Machine-learning estimates for possibly hypothetical materials (not simulated directly):

Calculations on non-crystalline Bi0.66La0.34O1.5 with ML-r²SCAN+rVV10 (remark: a learned potential made the glass) yield a formation energy relative to the pure elements of -2.11 eV per atom.
Calculations on amorphous Fe38B34P28 oxide with ML-r²SCAN+rVV10 (remark: a learned potential made the glass) yield a formation energy relative to the pure elements of -2.40 eV per atom.
Calculations on non-crystalline Zr0.46Y0.45Si0.09OxNy (N/(N+O) = 0.12) with ML-r²SCAN+rVV10 (remark: a learned potential made the glass) yield a formation energy relative to the pure elements of -3.44 eV per atom.
With ML-r²SCAN+rVV10, we obtain for non-crystalline B0.82Y0.18O1.5 (remark: a learned potential made the glass) a formation energy relative to the pure elements of -2.82 eV per atom.
With ML-r²SCAN+rVV10, we obtain for non-crystalline ZrO2-Nb2O5-La2O3 (23.6 mol% Nb2O5 and 19.3 mol% La2O3, balance ZrO2) (remark: a learned potential made the glass) a formation energy relative to the pure elements of -3.45 eV per atom.
Calculations on non-crystalline Nb2O5-PbO (34.2 mol% Nb2O5, balance PbO) with ML-r²SCAN+rVV10 (remark: a learned potential made the glass) yield a formation energy relative to the pure elements of -2.33 eV per atom.
With ML-r²SCAN+rVV10, we obtain for non-crystalline HfO2-TiO2-La2O3-Bi2O3 (30.1 mol% TiO2, 9.2 mol% La2O3 and 6.4 mol% Bi2O3, balance HfO2) (remark: a learned potential made the glass) a formation energy relative to the pure elements of -3.44 eV per atom.
With ML-r²SCAN+rVV10, we obtain for non-crystalline Ga2O3-In2O3-HfO2-SnO2 (28.1 mol% HfO2, 26.6 mol% In2O3 and 15.6 mol% SnO2, balance Ga2O3) (remark: a learned potential made the glass) a formation energy relative to the pure elements of -2.24 eV per atom.
With ML-DFT-r2SCAN, we obtain for a-B8C3Fe87Si2 (remark: a learned potential made the glass) a formation energy relative to the pure elements of 0.10 eV per atom.
Calculations on amorphous Sn54Si23W23 oxide with ML-r²SCAN+rVV10 (remark: a learned potential made the glass) yield a formation energy relative to the pure elements of -2.08 eV per atom.
Calculations on non-crystalline Ge0.94Hf0.06O2 with ML-r²SCAN+rVV10 (remark: a learned potential made the glass) yield a formation energy relative to the pure elements of -1.82 eV per atom.
Calculations on amorphous Zr73Ga15Ti12 oxide with ML-r²SCAN+rVV10 (remark: a learned potential made the glass) yield a formation energy relative to the pure elements of -3.42 eV per atom.
With ML-r²SCAN+rVV10, we obtain for non-crystalline B0.49H0.22N0.19Si0.1 (density 2.345 g/cm³) (remark: a learned potential made the glass) a formation energy relative to the pure elements of -0.23 eV per atom.
With ML-r²SCAN+rVV10, we obtain for non-crystalline Ta2O5-ZrO2-SiO2 (33.3 mol% Ta2O5 and 12 mol% SiO2, balance ZrO2) (remark: a learned potential made the glass) a formation energy relative to the pure elements of -3.26 eV per atom.
Calculations on non-crystalline Si0.78La0.22OxNy (N/(N+O) = 0.56) with ML-r²SCAN+rVV10 (remark: a learned potential made the glass) yield a formation energy relative to the pure elements of -2.05 eV per atom.
With ML-r²SCAN+rVV10, we obtain for amorphous Hf60Fe19Sc17La4 oxide (remark: a learned potential made the glass) a formation energy relative to the pure elements of -3.51 eV per atom.